# Properties predicted by machine learning

crystal; space group; functional; wavelength (dip in reflectance) [nm]
MnRhZnSn; F-43m; ML-r2SCAN meta-GGA; 602